Machine-learning estimates, not calculations

Within ML-DFT-r2SCAN, interstitial vanadium diffusion in monoclinic hafnium dioxide (+1 charge state) is found to have a migration barrier of 2.88 eV.
Within ML-estimated HSE06, P(i) carrying total charge +1 in ZnTe (zinc-blende) is found to have a kinetic barrier to long-range diffusion of 0.63 eV.
The Te-on-O substitution paired with one Cl atom in place of a host O atom at nearest-neighbour distance in bixbyite In2O3 in Ia-3 was studied in surrogate HSE06 (remark: shallow levels aren't counted), where its ε(+7/+5) − E_V equals 0.36 eV.
Within surrogate HSE06, Sc at a Ga site beside a Cd atom occupying a Ga site in β-Ga2O3 (remark: shallow levels aren't counted) is found to have a 0/-1 ionization level above the VBM of 0.93 eV.